A fitted model's guesses for known or invented materials (not simulated directly)

According to ML-r2SCAN, LaPO3 [P21/m] has an optical permittivity ε_opt of 4.10.

At the ML-HSE06 level, TlB2ReO6 [P21/c] shows an optical permittivity ε_opt of 3.97.

At the ML-HSE06 level, manganese orthotitanate (Mn2TiO4) [Pnma] shows an optical permittivity ε_opt of 3.99.

At the ML-HSE06 level, Gd3Si2O6F5 [C2/m] shows an optical permittivity ε_opt of 2.78.

At the ML-r²SCAN and HSE06 level, Ca8Cr8SnPb7O48 [I4/mmm] shows an optical permittivity ε_opt of 3.90.

According to ML-r2SCAN, Pt2Sc2O7 [C2/c] has a clamped-ion permittivity ε∞ computed with the r2SCAN functional of 6.44.

At the ML-HSE06 level, Ba2SnTe3 [C2/m] shows an optical permittivity ε_opt of 7.64.

At the ML-r2SCAN level, Rb3I2Br [P42/n] shows an optical permittivity ε_opt of 2.62.

At the ML-HSE06 level, Zn2InPN4 [Pmn21] shows an optical permittivity ε_opt of 5.11.

At the ML-r²SCANh level, K3Ta3O6(BO3)2 [P-62m] shows an optical permittivity ε_opt of 3.73.

According to ML-HSE06, on the structure from r²SCAN+U, idealized high-cristobalite gallium(III) phosphate has an optical permittivity ε_opt of 2.13.

At the ML-HSE06 level, SrTh(BO3)2 [Pmc21] shows an optical permittivity ε_opt of 3.26.

According to ML-r²SCAN+U and HSE06, MoO(SeO4) [P-1] has an optical permittivity ε_opt of 4.59.

At the ML-r²SCAN and r²SCAN+rVV10 level, ZnAl2P2S [P-1] shows an optical permittivity ε_opt of 6.76.

According to ML-r2SCAN, La2MgHfTe6 [P21/c] has a clamped-ion permittivity ε∞ computed with the r2SCAN functional of 10.6.

At the ML-r²SCANh level, Na16Ce7ZrO24 [P4] shows an optical permittivity ε_opt of 3.37.

According to ML-HSE06, Y4Si2O7Se3 [P-4] has an optical permittivity ε_opt of 4.89.

According to ML-r2SCAN, MgCa2Sn3Te6 [P-3m1] has a clamped-ion permittivity ε∞ computed with the r2SCAN functional of 13.0.

According to ML-HSE06, Dy2Cu(SeO3)4 [P21/c] has an optical permittivity ε_opt of 3.28.

According to ML-r2SCAN, Be2Ge2SbAs3 [C2] has a clamped-ion permittivity ε∞ computed with the r2SCAN functional of 12.5.

At the ML-HSE06 level, NaMg6GaS8 [Fm-3m] shows an optical permittivity ε_opt of 5.16.

At the ML-r2SCAN level, NaFeS2 [R-3m] shows a clamped-ion permittivity ε∞ computed with the r2SCAN functional of 9.0.

At the ML-r²SCANh level, K2As4O11 [Pbcn] shows an optical permittivity ε_opt of 2.85.

According to ML-HSE06, on the structure from r²SCAN+rVV10, Sr4MnN5 [I-4] has an optical permittivity ε_opt of 6.75.